Surrogate-model predictions

sapphire (Al2O3), first-neighbour pair formed by one N atom in an interstitial position and one C atom in place of a host O atom; ML-predicted HSE06; binding energy (positive if they attract) (C_O(0) + N_i(0) → C_O–N_i(0)): 2.72 eV
SiC, Co(i) with charge +3, 3C; ML-predicted r2SCAN; migration energy: 3.27 eV
silicon, nearest-neighbour pair of the W-on-Si substitution and the B_Si substitutional defect; ML-predicted HSE06; complex binding energy with E_F at the conduction band's bottom: 0.29 eV
wurtzite GaN, nearest-neighbor pair of an extra, interstitial Ga atom and a Cl_i interstitial; estimated HSE06; association energy for Cl_i(+1) + Ga_i(+3) → Cl_i–Ga_i(+4): -0.85 eV
polar orthorhombic HfO2, Al at a site normally held by Hf and Ca substituting for Hf side by side; ML-estimated HSE06 (remark: shallow levels aren't counted); 0/-1 thermodynamic level (from VBM): 1.01 eV
wurtzite AlN, one Na atom in an interstitial position in the first coordination shell of Be substituting for Al; ML-HSE06 (remark: shallow levels aren't counted); transition level above valence band (+1/0): 0.38 eV
monoclinic ZrO2, copper atom occupying a zirconium site paired with strontium at a zirconium site; estimated HSE06; equilibrium binding energy at the host's own trapped hole's level: 0.6 eV
zircon-type HfSiO4, Ni substituting for Si beside a Mg atom occupying a Hf site; ML-estimated HSE06 (remark: shallow levels aren't counted); transition level above valence band (-1/-2): 1.52 eV
α-quartz SiO2, nearest-neighbor pair of a nitrogen interstitial and an Y_Si substitution; estimated HSE06 (remark: shallow levels aren't counted); transition level above valence band (+1/0): 1.92 eV
GaAs (space group F-43m), migration of interstitial oxygen, zinc-blende, charge -2; ML-predicted r2SCAN; migration barrier: 1.79 eV
HfZrO4 (space group Pc), interstitial N as a nearest neighbour of F on the O sublattice, an ordered alloy; ML-predicted HSE06; neutral-state association energy: 3.16 eV
wurtzite beryllium oxide (space group P63mc), tantalum-for-beryllium substitution paired with vanadium at an interstitial site; surrogate HSE; pair binding energy (positive if bound) for n-type limit, E_F = E_c: 0.83 eV